Predictions of a model fitted to DFT for materials that may not exist (not simulated directly).

Crystal & Symmetry & Theory & Sunlight absorbed by an opaque piece [%] \\
\hline
intermetallic Na$_4$Mg$_4$Pb$_3$ & I4/mmm & ML-r2SCAN & 45.7 \\
Cu2Ge2Mo3PdW & C2/m & ML-r2SCAN & 41.3 \\